{"compound": "monoclinic Ca4Sb2O", "space_group": "P21/c", "method": "ML-r2SCAN+rVV10", "effective hole mass [mₑ]": 0.47}
{"compound": "amorphous aluminum lanthanum silicon tantalum oxide (La/(Al+La+Si+Ta) = 0.23, Si/(Al+La+Si+Ta) = 0.13, Ta/(Al+La+Si+Ta) = 0.12)", "method": "ML-r²SCAN", "remark": "a learned potential made the glass", "formation energy E_f [eV atom⁻¹]": -3.26}
{"compound": "tetragonal bismuth vanadate", "space_group": "I41/amd", "method": "ML-r2SCANh", "remark": "without LO-TO splitting", "highest optical phonon frequency at Γ [cm⁻¹]": 906}
{"compound": "Ta5As4 deposited on SiGe (110)", "method": "ML-r2SCAN with HSE06 band edges", "remark": "this method failed a lab check", "barrier height ΦBn [eV]": 0.70}
{"compound": "FeCoNi3", "space_group": "P4/mmm", "system": "(001) surface", "method": "ML-r²SCAN", "electron work function [eV]": 4.45}
{"compound": "BaO gate dielectric on Ge", "method": "ML-r2SCAN with hybrid band edges", "remark": "a learned potential made the glass; this method failed a lab check", "band offset CBM(BaO) − CBM(Ge) [eV]": 1.59}
{"compound": "monoclinic CsCdScSe3", "space_group": "P21/m", "system": "substitutional manganese impurity at the scandium site (MnSc), in the growth that favours it most", "method": "ML-r2SCAN with HSE06 band edges", "remark": "further charges may be stable", "formation energy ΔEf with the Fermi level at the center of the bandgap [eV]": -0.05}
{"compound": "tetragonal NbAs (001) on a hexagonal InN (0001)A substrate", "method": "ML-r2SCAN+rVV10", "remark": "this method failed a lab check", "work of interfacial separation [J m⁻²]": 3.94}